Within ML-r2SCAN+rVV10 with HSE06 band edges, a film of BaZnO₂(101̄0) on Sm₂O₂Se(011̄1) (remark: 4f levels left out) is found to have a valence band offset E_v(BaZnO₂) − E_v(Sm₂O₂Se) of -1.5 eV.

Within ML-r2SCAN+rVV10 with HSE06 band edges, a film of GaSb(110) on SrIn₂P₂(101̄0) is found to have a valence band offset E_v(GaSb) − E_v(SrIn₂P₂) of -0.6 eV.

a film of SrSb₂O₆(112̄0) on FeF₂(101) was studied in ML-r2SCAN+rVV10 with HSE06 band edges, where its valence band offset E_v(SrSb₂O₆) − E_v(FeF₂) equals -2.7 eV.

a film of cubic GeTe(111) on tetragonal ZrO₂(101) was studied in ML-r2SCAN+rVV10 with HSE06 band edges, where its valence band offset E_v(GeTe) − E_v(ZrO₂) equals 4.3 eV.

Within ML-r2SCAN+rVV10 with HSE06 band edges, a film of SiC₂N₄(111) on Bi₂Te₂S(0001) is found to have a valence band offset E_v(SiC₂N₄) − E_v(Bi₂Te₂S) of -1.1 eV.

Within ML-r2SCAN+rVV10 with HSE06 band edges, a film of Ag₂BaSnS₄(010) on trigonal La₂O₃(0001), lattice match 2 is found to have a valence band offset E_v(Ag₂BaSnS₄) − E_v(La₂O₃) of 1.8 eV.

Within ML-r2SCAN+rVV10 with HSE06 band edges, a film of TiO₂(112) (I4₁/amd) on trigonal La₂O₃(011̄1) is found to have a valence band offset E_v(TiO₂) − E_v(La₂O₃) of -0.9 eV.

a film of RbF(100) on ScTaO₄(111̄) was studied in ML-r2SCAN+rVV10 with HSE06 band edges, where its valence band offset E_v(RbF) − E_v(ScTaO₄) equals -1.5 eV.

a film of YSF(101̄0) on SrBi₂Ta₂O₉(100) was studied in ML-r2SCAN+rVV10 with HSE06 band edges, where its valence band offset E_v(YSF) − E_v(SrBi₂Ta₂O₉) equals 1.5 eV.

a film of cubic CdS(110) on SnSb₂Te₄(0001) was studied in ML-r2SCAN+rVV10 with HSE06 band edges, where its valence band offset E_v(CdS) − E_v(SnSb₂Te₄) equals -1.4 eV.

Within ML-r2SCAN+rVV10 with HSE06 band edges, a film of TiS₃(101̄) on RuAl₂(111), lattice match 2 is found to have a valence band offset E_v(TiS₃) − E_v(RuAl₂) of -0.8 eV.

Within ML-r2SCAN+rVV10 with HSE06 band edges, a film of MgO(100) on SnSe(100) (Pnma) is found to have a valence band offset E_v(MgO) − E_v(SnSe) of -1.9 eV.

I-42d CuGaS2(103) on R-3 CaMgC2O6(10-14) was studied in ML-r2SCAN+rVV10 with HSE06 band edges, where its valence band offset E_v(CuGaS₂) − E_v(CaMgC₂O₆) equals 3.1 eV.

Within ML-r2SCAN+rVV10 with HSE06 band edges, a film of SnF₃(100) on RbNdS₂(0001) (remark: 4f levels left out) is found to have a valence band offset E_v(SnF₃) − E_v(RbNdS₂) of -3.0 eV.

Within ML-r2SCAN+rVV10 with HSE06 band edges, a film of PtAs₂(100) on CuPN₂(100), lattice match 3 is found to have a valence band offset E_v(PtAs₂) − E_v(CuPN₂) of 0.7 eV.

Within ML-r2SCAN+rVV10 with HSE06 band edges, a film of BaMg₂P₂(0001) on MoSe₂(0001) is found to have a valence band offset E_v(BaMg₂P₂) − E_v(MoSe₂) of 0.7 eV.

a film of cubic ZnS(100) on La₂SiO₅(101̄) was studied in ML-r2SCAN+rVV10 with HSE06 band edges, where its valence band offset E_v(ZnS) − E_v(La₂SiO₅) equals 1.8 eV.

Within ML-r2SCAN+rVV10 with HSE06 band edges, a film of CaZn₂P₂(0001) on ScVO₄(100) is found to have a valence band offset E_v(CaZn₂P₂) − E_v(ScVO₄) of 3.8 eV.

a film of LiCl(100) on Ca₄As₂O(001) was studied in ML-r2SCAN+rVV10 with HSE06 band edges, where its valence band offset E_v(LiCl) − E_v(Ca₄As₂O) equals -3.9 eV.

Within ML-r2SCAN+rVV10 with HSE06 band edges, P63mc AlN(11-20) on Fd-3m Ge(111) is found to have a valence band offset E_v(AlN) − E_v(Ge) of -3.0 eV.

Within ML-r2SCAN+rVV10 with HSE06 band edges, a film of BaSe(100) on NaCl(100), lattice match 2 is found to have a valence band offset E_v(BaSe) − E_v(NaCl) of 2.8 eV.

Within ML-r2SCAN+rVV10 with HSE06 band edges, a film of SnO₂(100) on LiBr(100) is found to have a valence band offset E_v(SnO₂) − E_v(LiBr) of -1.7 eV.

Within ML-r2SCAN+rVV10 with HSE06 band edges, a film of GaAs(110) on P₂O₅(100) is found to have a valence band offset E_v(GaAs) − E_v(P₂O₅) of 6.1 eV.

a film of LiBr(100) on Ca₄P₂O(001) was studied in ML-r2SCAN+rVV10 with HSE06 band edges, where its valence band offset E_v(LiBr) − E_v(Ca₄P₂O) equals -2.5 eV.